Co2PdPtZn6 intermetallic (R-3m, No. 166) / ML-DFT (r2SCAN) / absorption cross section per particle volume (C_abs/V) for a small sphere immersed in water, 700 to 1350 nm 4.55 μm²/μm³
Lu2MnMg intermetallic (P-43m, No. 215) / ML-DFT (r2SCAN) / absorption cross section per particle volume (C_abs/V) for a small sphere immersed in water, 700 to 1350 nm 7.08 μm²/μm³
Ca4AuZn3 intermetallic (Pmm2, No. 25) / ML-DFT (r2SCAN) / absorption cross section per particle volume (C_abs/V) for a small sphere immersed in water, 700 to 1350 nm 4.50 μm²/μm³
SrPd3Al2 intermetallic (P6/mmm, No. 191) / ML-DFT (r2SCAN) / absorption cross section per particle volume (C_abs/V) for a small sphere immersed in water, 700 to 1350 nm 3.50 μm²/μm³
Ag2Zn9Al intermetallic (P4/mmm, No. 123) / ML-DFT (r2SCAN) / absorption cross section per particle volume (C_abs/V) for a small sphere immersed in water, 700 to 1350 nm 0.800 μm²/μm³
Li9ZnGa2 intermetallic (I4/mmm, No. 139) / ML-DFT (r2SCAN) / absorption cross section per particle volume (C_abs/V) for a small sphere immersed in water, 700 to 1350 nm 2.82 μm²/μm³
scandium nickel germanide (ScNi5Ge2) (Immm, No. 71) / ML-DFT (r2SCAN) / absorption cross section per particle volume (C_abs/V) for a small sphere immersed in water, 700 to 1350 nm 4.33 μm²/μm³
calcium palladium germanide (Ca2PdGe2) (C2/m, No. 12) / ML-DFT (r2SCAN) / absorption cross section per particle volume (C_abs/V) for a small sphere immersed in water, 700 to 1350 nm 8.36 μm²/μm³
tantalum zinc carbide (Ta3ZnC) (P-62m, No. 189) / ML-DFT (r2SCAN) / absorption cross section per particle volume (C_abs/V) for a small sphere immersed in water, 700 to 1350 nm 4.41 μm²/μm³
Y4CuGeC (P-6m2, No. 187) / ML-DFT (r2SCAN) / absorption cross section per particle volume (C_abs/V) for a small sphere immersed in water, 700 to 1350 nm 6.33 μm²/μm³
Ba7ZrTl7Ag21Au9 (Pmm2, No. 25) / ML-DFT (r2SCAN) / absorption cross section per particle volume (C_abs/V) for a small sphere immersed in water, 700 to 1350 nm 4.89 μm²/μm³
barium platinum aluminum germanide (Ba2Pt4AlGe3) (P-4m2, No. 115) / ML-DFT (r2SCAN) / absorption cross section per particle volume (C_abs/V) for a small sphere immersed in water, 700 to 1350 nm 6.02 μm²/μm³
YRhPd2 intermetallic (I4/mmm, No. 139) / ML-DFT (r2SCAN) / absorption cross section per particle volume (C_abs/V) for a small sphere immersed in water, 700 to 1350 nm 5.86 μm²/μm³
Cr16SiB15 (Amm2, No. 38) / ML-DFT (r2SCAN) / absorption cross section per particle volume (C_abs/V) for a small sphere immersed in water, 700 to 1350 nm 4.38 μm²/μm³
Y3Ge2Te5Ir2 (P-3, No. 147) / ML-DFT (r2SCAN) / absorption cross section per particle volume (C_abs/V) for a small sphere immersed in water, 700 to 1350 nm 3.89 μm²/μm³
Y7NiPd2 intermetallic (Cmc2_1, No. 36) / ML-DFT (r2SCAN) / absorption cross section per particle volume (C_abs/V) for a small sphere immersed in water, 700 to 1350 nm 6.04 μm²/μm³
CaZn4Cd2 intermetallic (I4/mmm, No. 139) / ML-DFT (r2SCAN) / absorption cross section per particle volume (C_abs/V) for a small sphere immersed in water, 700 to 1350 nm 3.12 μm²/μm³
HfCoRhGa intermetallic (F-43m, No. 216) / ML-DFT (r2SCAN) / absorption cross section per particle volume (C_abs/V) for a small sphere immersed in water, 700 to 1350 nm 5.58 μm²/μm³
thorium hafnium nitride (ThHfN2) (R-3m, No. 166) / ML-DFT (r2SCAN) / absorption cross section per particle volume (C_abs/V) for a small sphere immersed in water, 700 to 1350 nm 3.12 μm²/μm³
Sc4PdNi (P4/mmm) / ML-DFT (r2SCAN) / absorption cross section per particle volume (C_abs/V) for a small sphere immersed in water, 700 to 1350 nm 6.79 μm²/μm³
yttrium scandium zinc nitride (YSc2ZnN) (P4/mmm, No. 123) / ML-DFT (r2SCAN) / absorption cross section per particle volume (C_abs/V) for a small sphere immersed in water, 700 to 1350 nm 5.24 μm²/μm³
SrFePt2Si2 (Pmmm) / ML-DFT (r2SCAN) / absorption cross section per particle volume (C_abs/V) for a small sphere immersed in water, 700 to 1350 nm 5.27 μm²/μm³
copper palladium fluoride (CuPdF2) (R-3m, No. 166) / ML-r2SCAN+U+rVV10 / absorption cross section per particle volume (C_abs/V) for a small sphere immersed in water, 700 to 1350 nm 9.6 μm²/μm³
ScMgNiPt intermetallic (P4mm, No. 99) / ML-DFT (r2SCAN) / absorption cross section per particle volume (C_abs/V) for a small sphere immersed in water, 700 to 1350 nm 5.20 μm²/μm³